# Learned estimates of DFT results for materials that may not exist

Within ML-r2SCAN+rVV10, a two-layer ScPSe4 slab (remark: this method failed a lab check) is found to have a separation energy per unit area of 0.25 J/m^2.